Approximate values from a learned model for materials that may not exist

When Na2Ho (P63/mmc) is calculated with ML-r2SCAN meta-GGA (remark: 4f levels left out), the estimated electronic band gap is 0.0 eV.

We ran ML-r²SCAN+rVV10 on K2MnAl(CN)6 (Fm-3m) and found that its bulk modulus is 73 GPa.

We ran ML-HSE06 with spin–orbit coupling on the AlAs–In0.1875Al0.5Ga0.3125As heterointerface (substrate: InP(001)) (remark: this method failed a lab check) and found that its conduction band offset (In0.1875Al0.5Ga0.3125As relative to AlAs) is 0.0 eV.

We ran ML-r²SCAN with HSE06's shift on a-Ge-Ta-Se (26 at.% Ta and 20 at.% Se, balance Ge) (remark: a learned potential made the glass; this method failed a lab check) and found that its estimated Tauc optical gap is 1.5 eV.

When Hf3Zr on top of a-ZrO2 is calculated with ML-r2SCAN meta-GGA (remark: a learned potential made the glass; this method failed a lab check), the eWF is 3.7 eV.

We ran ML-r²SCAN with HSE06's shift on amorphous tungsten yttrium niobium oxide (Y/(W+Y+Nb) = 0.2, Nb/(W+Y+Nb) = 0.11) (remark: a learned potential made the glass; this method failed a lab check) and found that its estimated Tauc optical gap is 4.2 eV.

We ran ML-r2SCAN meta-GGA on ZnAgNaCl4 (121) (Imma) and found that its specific surface energy is 0.2 J m⁻².

When WTeO6 (R-3) (for T = 300 K) is calculated with ML-r2SCAN meta-GGA, the κ_lat without phonon-isotope scattering is 27 W/m-K.

We ran ML-r2SCAN meta-GGA on Bi solute in Pt at 500 K and found that its intergranular segregation free energy is -0.7 eV.

We ran an ML model of the study of a defect (r²SCAN, against HSE06's band edges, with one trapped carrier's self-interaction removed) on Cl on O's site in LuCuW2O8 (P2/c) (remark: further charges may be stable) and found that its defect formation energy (DFE) with EF at the center of the band gap, under defect-favoring growth conditions is 2.4 eV.

We ran ML-r²SCAN+U on CoCs3O3 (P21/c) and found that its bulk modulus is 29 GPa.

We ran ML-r2SCAN meta-GGA on NdBaAsO6 (P312) (for T = 300 K) and found that its κ_lat without phonon-isotope scattering is 2.9 W/m-K.

We ran ML-r2SCAN meta-GGA on amorphous hafnium yttrium oxide (Hf0.89Y0.11O1.945) (remark: a learned potential made the glass) and found that its static relative permittivity εr is 19.

We ran ML-r²SCAN+rVV10 on amorphous gallium germanium tungsten oxide (Ge/(Ga+Ge+W) = 0.39, W/(Ga+Ge+W) = 0.19) (remark: a learned potential made the glass) and found that its energy of formation is -1.9 eV/atom.

When In0.25Al0.1875Ga0.5625As/Al0.4375Ga0.5625As0.25P0.75 on GaAs(001) is calculated with ML-HSE06 with spin–orbit coupling (remark: this method failed a lab check), the conduction band offset (Al0.4375Ga0.5625As0.25P0.75 relative to In0.25Al0.1875Ga0.5625As) is 0.1 eV.

When a-SiZrON (24.5 at.% Si, 14.4 at.% Zr, 28.1 at.% O and 33 at.% N) is calculated with ML-r2SCAN meta-GGA (remark: a learned potential made the glass), the static relative permittivity εr is 13.